Surrogate-model predictions

According to estimated HSE06, a single Sn atom replacing Al and the Sb-on-Al substitution side by side in α-Al2O3 (remark: shallow levels aren't counted) has a distance of the -1/-3 level below the conduction band of 0.88 eV.